Estimated by a model fitted to DFT

molybdenite (MoS2) (P63/mmc), nearest-neighbor pair of the S vacancy and Br on the S site / ML-predicted HSE06 / binding energy for Br_S(+1) + v_S(-1) → Br_S–v_S(0) 0.46 eV
4H-SiC, Be_C-O_i pair / estimated HSE06 / binding energy for E_F pinned at mid-gap 1.93 eV
wurtzite ZnO (P63mc), Sc substituting for Zn with the Zr_Zn substitutional defect as its nearest neighbour / ML-HSE06 / binding energy with the Fermi level at the valence band's top -0.84 eV
alpha-Al2O3 (R-3c), complex of Sc substituting for Al and Ga at a site normally held by Al at nearest-neighbour separation / ML-predicted HSE06 (remark: shallow levels aren't counted) / thermodynamic charge transition level (0/-2) from the valence band 7.22 eV
litharge-type SnO, Al_Sn-Hf_Sn complex / ML-predicted HSE06 (remark: shallow levels aren't counted) / transition level below conduction band (0/-1) 0.31 eV
GaSb-I, 1NN complex of Si substituting for Sb with a single F atom replacing Sb / surrogate HSE06 / binding energy with pair and constituents neutral 0.56 eV
Y2O3 (Ia-3), P migration by the interstitial mechanism, bixbyite, charge -1 / ML-estimated r2SCAN / kinetic barrier to long-range diffusion 1.39 eV
HfZrO4 (Pc), La_Hf-Sb_Zr complex, an ordered alloy / ML-HSE06 (remark: shallow levels aren't counted) / ε(0/-2) referenced to the valence band edge 4.06 eV
diamond cubic Si, nearest-neighbor pair of carbon in place of one silicon atom and silver in place of one silicon atom / surrogate HSE06 / energy released by the reaction Ag_Si(+1) + C_Si(0) → Ag_Si–C_Si(+1) 0.72 eV
zinc-blende GaP, Sr on Ga's site next to interstitial O / ML-estimated HSE06 / binding energy at E_F = mid-gap 0.3 eV
monoclinic Ga2O3, In_Ga substitutional defect adjacent to substitutional Ta on the Ga site / ML-estimated HSE06 (remark: shallow levels aren't counted) / ε(+2/+1) − E_V 3.31 eV
rhombohedral LaAlO3 (R-3c), nearest-neighbor pair of In on the La site and Ca on the La site / ML-predicted HSE06 (remark: shallow levels aren't counted) / location of ε(+1/0) above the valence band edge 0.33 eV
ZrSiO4 (I41/amd), Zn at a site normally held by Si next to one Br atom in place of a host O atom / ML-predicted HSE06 / binding energy (positive if they attract) (Br_O(+1) + Zn_Si(-2) → Br_O–Zn_Si(-1)) 1.6 eV
baddeleyite (ZrO2), W_Zr-Na_i pair / ML-HSE06 (remark: shallow levels aren't counted) / transition level above valence band (+3/+2) 2.81 eV
GaN (P63mc), Zr migration by the interstitial mechanism, wurtzite, charge +4 / ML-predicted r2SCAN / activation energy for migration 1.68 eV
C (Fd-3m), Sn on C's site next to interstitial vanadium (V, which isn't a vacancy) / estimated HSE06 / pair binding energy for neutral pair from neutral constituents (> 0 is attractive) 1.42 eV
zircon-type HfSiO4, Ga atom occupying a Hf site next to W at a Hf site / ML-HSE06 / binding energy (positive if they attract) (Ga_Hf(-2) + W_Hf(-3) → Ga_Hf–W_Hf(-5)) -1.03 eV
bixbyite In2O3, Ca_In substitutional defect and P substituting for In side by side / surrogate HSE06 (remark: shallow levels aren't counted) / ε(+2/+1) − E_V 0.33 eV
wurtzite BeO, nearest-neighbour configuration of Mg substituting for Be and one Br atom in place of a host O atom / ML-HSE06 / energy lowering upon pairing, Br_O(+1) + Mg_Be(0) → Br_O–Mg_Be(+1) 0.16 eV
polar orthorhombic HfO2, complex of substitutional Be on the Hf sublattice and W on the Hf site / ML-HSE06 (remark: shallow levels aren't counted) / transition level above valence band (-1/-2) 3.96 eV
InGaZnO4 (P2/m), nearest-neighbour pair of one Ti atom in place of a host In atom and the Na-on-Ga substitution, an ordered alloy / ML-predicted HSE06 / binding energy (positive if they attract) (Na_Ga(0) + Ti_In(+1) → Na_Ga–Ti_In(+1)) 0.34 eV
BAs (F-43m), Cr interstitial in charge state +2, zinc-blende / estimated r2SCAN / energy barrier for diffusion (excluding formation) 2.09 eV
SiGe, ordered as zinc blende (the real alloy is random), Au at a Si site paired with a H_i interstitial / surrogate HSE06 / energy lowering upon pairing, Au_Si(-1) + H_i(-1) → Au_Si–H_i(-2) 0.53 eV
fluorite CaF2, complex of gallium in place of one calcium atom and sodium replacing a calcium atom / estimated HSE06 (remark: shallow levels aren't counted) / depth of the 0/-2 level below the CBM 1.82 eV